{"compound": "HgAg2SiS4", "space_group": "Pna2_1", "method": "ML-r²SCAN", "bulk modulus [GPa]": 56}